Surrogate-model predictions

Compound & Symmetry & System & Functional & Result \\
\hline
silicon & - & Fe at an interstitial site and Pd on the Si sublattice side by side & ML-estimated HSE06 & neutral binding energy 0.98 eV \\
monoclinic HfO2 & - & one Ta atom in place of a host Hf atom next to Sc at a site normally held by Hf & ML-HSE06 & binding energy for all-neutral constituents 4.29 eV \\
α-quartz SiO2 & P3221 & nearest-neighbor pair of Sb substituting for Si and Fe replacing a Si atom & ML-estimated HSE06 & binding energy of the pair in charge state 0 1.2 eV \\
theta-Al2O3 & C2/m & substitutional Ge on the Al site in the first coordination shell of P at a site normally held by O & ML-HSE06 & pair binding energy at total charge +1 0.68 eV \\
zircon (ZrSiO4) & - & Al on Zr's site next to C on O's site & surrogate HSE06 & pair binding energy (Al_Zr(-1) + C_O(+4) → Al_Zr–C_O(+3)) 3.32 eV \\
β-Ga2O3 & - & aluminum on the gallium site next to a nitrogen interstitial & estimated HSE06 & binding energy of the pair in charge state +2 0.05 eV \\
4H-SiC & P63mc & one Mg atom in place of a host Si atom paired with Ti on the C sublattice at nearest-neighbour distance & estimated HSE06 & fixed-charge binding energy for Mg_Si(-1) + Ti_C(0) → Mg_Si–Ti_C(-1) 1.5 eV \\
germanium & - & Br on Ge's site next to Si on Ge's site & surrogate HSE06 & association energy for Br_Ge(+2) + Si_Ge(0) → Br_Ge–Si_Ge(+2) 0.06 eV \\